Machine-learning estimates, not calculations

Task: estimate the surrogate HSE06 result for Fe_i–Mo_Ga in β-Ga2O3 (C2/m).
Answer: binding energy (positive if they attract) (between neutral defects) 0.22 eV

Q: What does ML-estimated HSE06 give for Ta_Hf–Fe_Hf in polar orthorhombic HfO2 (Pca21)?
A: The binding energy (positive if they attract) (between neutral defects) is 3.59 eV.